Approximate values: calculated results with some random noise added.

In the case of La migration by the interstitial mechanism in BN (F-43m, zinc-blende, charge +3) (remark: In r2SCAN a form with the displaced host atom further from the guest, or the host further rearranged, lies up to 1.0 eV below the lowest compact form), the migration barrier for 3D diffusion from approximate HSE06 is 3.9 eV.
If approximate HSE06 is used for sulfur hopping between interstitial positions in orthorhombic YF3 (2- charge state), the resulting migration barrier in the (1 0 0) plane is 0.8 eV.
In the approximate r²SCAN description of arsenic hopping between interstitial positions in cuprite Cu2O (1+ charge state) (remark: The lowest form's or the saddle's largest moves, in the smaller cell and then in HSE06, add up to over 0.8 Å, so HSE06's value is less sure), the migration barrier for 3D diffusion is 0.7 eV.
When P migration by the interstitial mechanism in BAs (F-43m, zinc-blende, charge +1) is treated with approximate HSE06, the migration barrier for 3D diffusion is 1.41 eV.
